Estimates for ideal, clean interfaces

film of Pnma PtSi(011) on R-3m Y2C(10-14) by surrogate r²SCAN+rVV10 -> work of separation W_sep 2.69 J/m²
film of I41/amd WB(001) on Fd-3m LaPt2(100) by surrogate r²SCAN+rVV10 -> work of separation W_sep 3.13 J/m²
film of Im-3m Nb(110) on Im-3m W(100) by surrogate r²SCAN+rVV10 -> work of separation W_sep 5.31 J/m²
film of Pnnm CrB4(001) on Fm-3m Ag(110) by surrogate r²SCAN+rVV10 -> work of separation W_sep 2.19 J/m²
film of Pm-3m MgAu(110) on Ccce AuSn4(110) by surrogate r²SCAN+rVV10 -> work of separation W_sep 1.28 J/m²
film of Fd-3m TiW(110) [bcc (110)] on Fm-3m PrH2(110) by surrogate r²SCAN+rVV10 -> work of separation W_sep 2.21 J/m²
film of Pm-3m RuAl(100) on F-43m NbRuSb(100) by surrogate r²SCAN+rVV10 (remark: this method failed a lab check: work of separation) -> work of separation W_sep 3.75 J/m²
film of P6/mmm NbB2(10-11) on P4/nmm Ta2Se(001) by surrogate r²SCAN+rVV10 -> work of separation W_sep 0.67 J/m²
film of Pmn21 AgCd2GaS4(100) on Cmce KO(010) by surrogate r²SCAN+rVV10 -> work of separation W_sep 0.73 J/m²
film of I-42d CuInSe2(110) on Fm-3m AgCl(100) by surrogate r²SCAN+rVV10 -> work of separation W_sep 0.59 J/m²
film of I41/a SrAu2O4(110) on I-42d CuAlSe2(110) by surrogate r²SCAN+rVV10 -> work of separation W_sep 1.73 J/m²
P3121 GeO2(10-10) on R-3 CaPtF6(01-12) by surrogate r²SCAN+rVV10 -> work of separation W_sep 1.49 J/m²
Fd-3m Si(110) on Immm Rb2PtS2(013) by surrogate r²SCAN+rVV10 -> work of separation W_sep 1.01 J/m²
film of Fd-3m LaRu2(100) on Pm-3m TbZn(100) by surrogate r²SCAN+rVV10 -> work of separation W_sep 3.56 J/m²
film of P63/mmc Cr2AlC(0001) on P4mm BaTiO3(100) by surrogate r²SCAN+rVV10 (remark: this method failed a lab check: work of separation) -> work of separation W_sep 2.61 J/m²
film of P63/mmc Ti2GaN(0001) on P21/c Ca3WO6(010) by surrogate r²SCAN+rVV10 (remark: this method failed a lab check: work of separation) -> work of separation W_sep 2.75 J/m²